{"compound": "Sc3Mg3CuGe2", "space_group": "P-62m, No. 189", "method": "ML-r²SCAN", "Drude plasma frequency [eV]": 1.8}